compound, symmetry, method, result
Mn2Co17IrPt7, #10, ML-r²SCAN, free-carrier plasma frequency 4.45 eV
Sc5Ga2Bi2, #64, "an ML model of the bands' velocities (r²SCAN, with PBEsol's spin-orbit correction)", plasma energy ħω_p (r2SCAN) 1.28 eV
La2GaAu3In4, #115, ML-r²SCAN, free-carrier plasma frequency 4.48 eV
Ti3Cr8Al, #160, ML-r²SCAN, free-carrier plasma frequency 3.59 eV
HfCu2Al5, I4/mmm, ML-r²SCAN, free-carrier plasma frequency 4.97 eV
Sr2LaRh, #129, ML-r²SCAN, free-carrier plasma frequency 2.40 eV
HfRu4Ag2Ge, #123, ML-r²SCAN, free-carrier plasma frequency 3.93 eV
Sc6P2Sb, #14, ML-r²SCAN, free-carrier plasma frequency 1.36 eV
Al2GaSiPd5Ru, #225, ML-r²SCAN, free-carrier plasma frequency 5.13 eV
Ti3Nb3Cr4Si9, #166, ML-r²SCAN, free-carrier plasma frequency 1.76 eV
La3Sc3Ga4Cu4Hg4, #47, ML-r²SCAN, free-carrier plasma frequency 3.09 eV
SrIr2Al2, #139, ML-r²SCAN, free-carrier plasma frequency 3.56 eV
YNi4Au3O12, #204, ML-r²SCAN+U, free-carrier plasma frequency 2.47 eV
SnMo2Pd4Pt6Rh, #115, ML-r²SCAN, free-carrier plasma frequency 3.24 eV
Sc2IrSi, #38, ML-r²SCAN, free-carrier plasma frequency 3.62 eV
La2Rh2Pd4B, P4/mmm, ML-r²SCAN, free-carrier plasma frequency 3.48 eV